{"formula": "film of tetragonal CuInS2(110) on orthorhombic Al4CO4(010)", "xc": "ML-r2SCAN+rVV10", "interface dipole [eV]": 0.06}